Estimates, from a fitted model

Table. ML-estimated fundamental band gap [eV].
AgSn2N2F3: 2.64
Cd0.5Zn0.1S0.5Se0.9: 1.91
Zn0.75Cd0.25Te: 2.00
NaEuPbO4: 2.59
Sr2NiO5: 1.00
SnO1.85S0.15: 3.16
NaBi3O5: 2.74
KCoBr4: 2.49